At the ML-r2SCAN+rVV10 level, Zn(0001) bonded to MoN-terminated MoN(11−20) (δ-MoN structure) (remark: this method failed a lab check) shows an ideal work of separation of 2.11 J m-2.
According to ML-r2SCAN+rVV10, Cr(110) bonded to Li<sub>2</sub>O(111) (antifluorite structure) (remark: this method failed a lab check) has an ideal work of separation of 0.58 J m-2.
At the ML-r2SCAN+rVV10 level, Pb(111) bonded to PdSi(011) (MnP structure) (remark: this method failed a lab check) shows an ideal work of separation of 1.37 J m-2.
At the ML-r2SCAN+rVV10 level, La(111) bonded to CaWO<sub>4</sub>(001) (scheelite structure) (remark: this method failed a lab check) shows an ideal work of separation of 1.46 J m-2.